Surrogate-model predictions

Calculations on Cmcm LaRh(111) on Fm-3m SrO(100) with estimated r2SCAN+rVV10 (remark: this method failed a lab check: work of separation) yield a work of separation per unit area of 1.04 J/m^2.